Machine-learning estimates, not calculations

4H-SiC [P63mc], pair made of a B-on-C substitution and an interstitial Na atom (B_{C}–Na_{i}) / ML-estimated DFT-HSE06 / binding energy (B_{C}^0 + Na_{i}^+1 ⇌ (B_{C}-Na_{i})^+1, positive if bound) 0.46 eV
zinc-blende GaAs [F-43m], Ga-vacancy-assisted migration of Ga-site Ag, q = -5 / estimated DFT-HSE06 / migration barrier 1.95 eV
baddeleyite-type HfO2, pair made of a Mn-on-Hf substitution and an interstitial H atom (Mn_{Hf}–H_{i}) / estimated DFT-HSE06 (remark: shallow levels aren't counted) / (+2/+1) thermodynamic transition level above the valence band edge 0.81 eV